# Values estimated by a neural network for possibly hypothetical materials (not simulated directly)

UPO3(AsO4)(SeO4) in P-1 by ML-r2SCAN -> r2SCAN electronic dielectric constant 2.96
TiAg2I3 in P2_12_12_1 by ML-r2SCAN+rVV10 -> estimated band-gap energy 0.74 eV
Sr3Hf/HfO2 by ML-r2SCAN (remark: a learned potential made the glass) -> unrelaxed work of adhesion 2.75 J m-2
In0.5Ga0.5As0.125Sb0.875/GaAs1−xSbx (x = 0.9375) interface on a (001) GaSb substrate by ML-HSE06 with spin–orbit coupling (remark: this method failed a lab check) -> hole barrier from In0.5Ga0.5As0.125Sb0.875 into GaAs0.0625Sb0.9375 0.09 eV
PaSiTe in P4/nmm by ML-r2SCAN -> electron-phonon resistivity at 300 K 49 micro-ohm cm
Al(001) on top of NiSi2(111) by ML-r2SCAN+rVV10 (remark: this method failed a lab check) -> work of separation W_sep 2.00 J m-2
As4Sn in I4/m by ML-r2SCAN -> modulus of rigidity (G) 25.7 GPa
Cs2SbF8 in C2/m by ML-r2SCAN -> E_form -2.58 eV per atom